Estimated by a model fitted to DFT

According to ML-predicted r2SCAN, Re(i) in charge state +1 in C (diamond-cubic) has a migration barrier of 3.74 eV.